At the ML-r²SCAN+U level, Eu6Ni2RuO12 (space group C2/m) shows a log-log slope of magnetic moment versus volume of 0.1.
At the ML-r2SCAN level, Y2MnIn2Fe (space group P2/m) shows a log-log slope of magnetic moment versus volume of 0.5.
According to ML-r2SCAN, Ba$_{3}$Ta$_{2}$V$_{3}$SnO$_{18}$ (space group I4/mmm, tetragonal) has a log-log slope of magnetic moment versus volume of 0.3.
At the ML-r2SCAN level, BaCo$_{2}$Si$_{2}$ (space group I4/mmm, tetragonal) shows a log-log slope of magnetic moment versus volume of 4.5.